Rough figures, taken from calculations and perturbed at random

| compound | space group | system | theory | remark | result |
|---|---|---|---|---|---|
| zinc-blende GaP | F-43m | P vacancy beside a N atom occupying a P site | approximate HSE06 | N_P–v_P can rearrange into a lower defect | +1/-1 transition level relative to the CBM (downward) 1.49 eV |
| cubic In2O3 | - | C_O-Ga_In complex | approximate HSE06 | - | +3/+2 level below the conduction band minimum 0.61 eV |